Estimates, from a fitted model

Columns: ML-estimated bulk modulus [GPa]; ML-estimated Debye temperature [K]; ML-estimated enthalpy of formation [eV atom⁻¹]; ML-estimated mean atomic volume [Å^3]
Ce0.84Sm0.16O1.9 = 192 440 -3.81 13.6
Ba1.01Fe0.01Si0.588Sn1.01Ge0.392O5 = 109 400 -2.64 14.3
Ba2Os2O7 = 104 320 -2.01 14.1
TiAs2O6Br2 = 31.7 290 -1.68 16.8
BaFeS6Ge2 = 38.1 250 -0.98 23
Ba2CaTl2(NiO4)2 = 112 300 -1.88 14.3
Co(ClO3)2 = 23.1 270 -0.32 14.0
Mn2Pt = 128 330 -0.39 14.5
Fe0.96Co0.04S = 65 310 -0.52 15.8
YZnB5S10 = 60 390 -0.84 18.0
SbRuO4 = 221 540 -1.36 11.1
Ga4SiC4 = 155 590 0.07 12.4
Cs3P (space group #194) = 12.9 110 -0.38 44
TbB2N2 = 153 570 -1.26 10.4
Sr2MgO2Zn2Se2 = 66 290 -2.05 18.5
Zr6N5 = 216 550 -1.80 13.0